Learned estimates of DFT results (not first-principles results)

B3BiO9Sr3 (R-3) by ML-r²SCAN shifted to the HSE06 gap + spin-orbit coupling → birefringence at 589 nm 0.037
CsH2PbRbSn (Pccm) by ML-r²SCAN+rVV10 shifted to the HSE06 gap → birefringence at 589 nm 1.01
AlPSe4 (P222) by ML-r²SCAN+rVV10 shifted to the HSE06 gap → birefringence at 589 nm 0.157
BaHo2O4 (Cmcm) by ML-r²SCAN shifted to the HSE06 gap → birefringence at 589 nm 0.042
BaF4Pd (Cmmm) by ML-r²SCAN shifted to the HSE06 gap → birefringence at 589 nm 0.110
Cl2OSeZr (Fmmm) by ML-r²SCAN+rVV10 shifted to the HSE06 gap → birefringence at 589 nm 0.63
AsRbS2Se (Immm) by ML-r²SCAN+rVV10 shifted to the HSE06 gap → birefringence at 589 nm 0.71
AgInO6Ti2 (C2/c) by ML-r²SCAN shifted to the HSE06 gap → birefringence at 589 nm 0.077
BaBr4Ca (P2/c) by ML-r²SCAN+rVV10 shifted to the HSE06 gap → birefringence at 589 nm 0.0216
CsPbSb (P3m1) by ML-r²SCAN shifted to the HSE06 gap → birefringence at 589 nm 1.03
LiGaF4 (I41/a) by ML-r²SCAN shifted to the HSE06 gap → birefringence at 589 nm 0.0082
Ti12GeW2O32 (C2) by ML-r²SCAN+rVV10 shifted to the HSE06 gap → birefringence at 589 nm 0.106
CHCl5O3 (I2_12_12_1) by ML-r²SCAN+rVV10 shifted to the HSE06 gap → birefringence at 589 nm 0.152
InRhCl6 (P31m) by ML-r²SCAN+rVV10 shifted to the HSE06 gap → birefringence at 589 nm 0.095
C3H5ClN2O (P2_1/c) by ML-r²SCAN+rVV10 shifted to the HSE06 gap → birefringence at 589 nm 0.218
NbRb2S3 (P-1) by ML-r²SCAN+rVV10 shifted to the HSE06 gap → birefringence at 589 nm 0.45
C6H6RuLiO3Sn (P2_1/c) by ML-r²SCAN+rVV10 shifted to the HSE06 gap → birefringence at 589 nm 0.124
BiLaO6SrTc (P2_1) by ML-r²SCAN+U → birefringence at 589 nm 0.108
Al2GeO14Sb2Sn2 (P-1) by ML-r²SCAN shifted to the HSE06 gap → birefringence at 589 nm 0.075
CdO6OsSr3 (R-3c) by ML-r²SCAN shifted to the HSE06 gap → birefringence at 589 nm 0.43
Br20Cs8Mg2PbV6 (P-42c) by ML-r²SCAN+rVV10 shifted to the HSE06 gap → birefringence at 589 nm 0.0192
CaK6O8Si2 (P-1) by ML-r²SCAN shifted to the HSE06 gap → birefringence at 589 nm 0.0093
CeNaO2 (R-3m) by ML-r²SCAN+rVV10 shifted to the HSE06 gap → birefringence at 589 nm 0.145
Br6Cs2Po (Cmm2) by ML-r²SCAN shifted to the HSE06 gap + spin-orbit coupling → birefringence at 589 nm 0.065